Surrogate-model predictions

Calculations on P63/mmc Dy(0001) on Cmce KO(110) with surrogate r²SCAN+rVV10 (remark: this method failed a lab check: work of separation) yield a work of separation of 2.3 J/m².
Calculations on the barium hexafluorotitanate (01-12)/rhombohedral alumina (01-12) interface with surrogate r²SCAN+rVV10 yield a work of separation of 1 J/m².
With surrogate r²SCAN+rVV10, we obtain for Os(0001) on Si2N2O(010) (sinoite structure) (remark: this method failed its lab check) a work of separation of 2.5 J/m².
With surrogate r²SCAN+rVV10, we obtain for Fm-3m ThN(100) on Fm-3m Cu(111) a work of separation of 2.4 J/m².